These calculated values have been blurred a little, so none is exact

We ran approximate HSE06 on substitutional Cl on the O site with C at a site normally held by Al as its nearest neighbour in alpha-Al2O3 (remark: a lower state of C_Al–Cl_O(+3) may be missing; C_Al–Cl_O can rearrange into a lower defect) and found that its energy lowering upon pairing, C_Al(+2) + Cl_O(+1) → C_Al–Cl_O(+3) is 0.99 eV.

When substitutional Cl on the O sublattice paired with Li at a Ga site in β-Ga2O3 is calculated with approximate HSE06, the binding energy for all-neutral constituents is 4.01 eV.

When Al on Hf's site next to Ta on Hf's site in o-HfO2 in Pca21 is calculated with approximate HSE06 (remark: some electrons of Al_Hf–Ta_Hf(-3) may be the host's own), the binding energy of the -3 complex is -0.25 eV.

We ran approximate HSE06 on an extra, interstitial F atom beside C at a N site in hexagonal GaN (remark: C_N–F_i can rearrange into a lower defect; F_i can rearrange into a lower defect) and found that its binding energy (attraction positive) for C_N(-1) + F_i(-1) → C_N–F_i(-2) is -0.4 eV.

We ran approximate HSE06 on Be on the In site paired with a Be atom occupying an In site in ZB InP (remark: the host may rearrange around Be_In–Be_In(0)) and found that its binding energy for Be_In(-1) + Be_In(-1) + 2 h⁺ → Be_In–Be_In(0) is 0.63 eV.

We ran approximate HSE06 on the Sr-on-La substitution in the first coordination shell of the N-on-O substitution in A-La2O3 (remark: N_O–Sr_La(+6) may not be converged; the host may rearrange around N_O(+7); N_O(+7) may not be converged) and found that its fixed-charge binding energy (q = +6) is 1.14 eV.

When the Ge_Al-Ti_Al complex in 2H-AlN is calculated with approximate HSE06, the binding energy of the complex formed via Ge_Al(+1) + Ti_Al(+1) → Ge_Al–Ti_Al(+2) is -0.26 eV.

We ran approximate HSE06 on the N_P-N_P pair in 3C-GaP and found that its binding energy (positive if they attract) (between neutral defects) is 0.09 eV.

We ran approximate HSE06 on Ge on Si's site next to interstitial Cu in α-quartz SiO2 and found that its binding energy (positive if they attract) (Ge_Si(0) + Cu_i(+1) → Ge_Si–Cu_i(+1)) is 0.14 eV.

We ran approximate HSE06 on Be at a site normally held by Si and the Ga-on-Si substitution side by side in 4H-SiC and found that its charge-conserving binding energy for Be_Si(-2) + Ga_Si(-1) → Be_Si–Ga_Si(-3) is -0.93 eV.

We ran approximate HSE06 on Sn in place of one In atom next to a Te atom occupying an As site in CuAu-I ordered InGaAs2 in P-4m2 (an ordered alloy) and found that its binding energy for E_F pinned at the conduction band's bottom is -0.7 eV.

We ran approximate HSE06 on a complex of C substituting for O and a Ti atom occupying an In site in bixbyite In2O3 in Ia-3 and found that its binding energy (positive if they attract) (between neutral defects) is 0.63 eV.